Al8HfSc3 [No. 160] by ML-r2SCAN meta-GGA -> longitudinal elastic wave velocity (v_l) 7.32 km s⁻¹